{"compound": "cubic Ir3Ge7(110)/orthorhombic SrGa2Te4(010) interface", "method": "ML-r2SCAN+rVV10 with HSE06 band edges", "remark": "this method failed a lab check", "electron injection barrier [eV]": 0.03}
{"compound": "Pm-3n Mo3Ga(111) on Pnma Sr2Sn(001)", "method": "ML-r2SCAN+rVV10 with HSE06 band edges", "remark": "this method failed a lab check", "electron injection barrier [eV]": 0.38}
{"compound": "orthorhombic ZrGe2(021)/orthorhombic GaO2H(100) interface", "method": "ML-r2SCAN+rVV10 with HSE06 band edges", "remark": "this method failed a lab check", "electron injection barrier [eV]": 1.05}
{"compound": "Fm-3m TaC(100) on C2221 Y3TaO7(100)", "method": "ML-r2SCAN+rVV10 with HSE06 band edges", "remark": "this method failed a lab check", "electron injection barrier [eV]": 1.58}
{"compound": "cubic LaTe(100)/orthorhombic Ba2ZnBi2(010) interface", "method": "ML-r2SCAN+rVV10 with HSE06 band edges", "remark": "this method failed a lab check", "electron injection barrier [eV]": 0.02}
{"compound": "cubic LuPd(100)/rhombohedral MgAl2Se4(0001) interface", "method": "ML-r2SCAN+rVV10 with HSE06 band edges", "remark": "this method failed a lab check", "electron injection barrier [eV]": 0.18}
{"compound": "cubic TiN(100)/cubic GaAs(110) interface, lattice match 2", "method": "ML-r2SCAN+rVV10 with HSE06 band edges", "remark": "this method failed a lab check", "electron injection barrier [eV]": 0.77}
{"compound": "cubic YPd3(100)/β-In2S3(001) interface", "method": "ML-r2SCAN+rVV10 with HSE06 band edges", "remark": "this method failed a lab check", "electron injection barrier [eV]": -0.03}
{"compound": "P63/mmc Ta4AlC3(0001) on R-3 ZnPdF6(01-12)", "method": "ML-r2SCAN+rVV10 with HSE06 band edges", "remark": "this method failed a lab check", "electron injection barrier [eV]": 0.90}
{"compound": "Cmcm LaRh(001) on Ibam Ba2ZnAs2(010)", "method": "ML-r2SCAN+rVV10 with HSE06 band edges", "remark": "this method failed a lab check", "electron injection barrier [eV]": 0.22}
{"compound": "tetragonal Hf2Si(001)/hexagonal YCuO2(11-20) interface", "method": "ML-r2SCAN+rVV10 with HSE06 band edges", "remark": "this method failed a lab check", "electron injection barrier [eV]": 1.26}
{"compound": "cubic ThN(100)/tetragonal Zr3GeO8(103) interface", "method": "ML-r2SCAN+rVV10 with HSE06 band edges", "remark": "this method failed a lab check", "electron injection barrier [eV]": 1.28}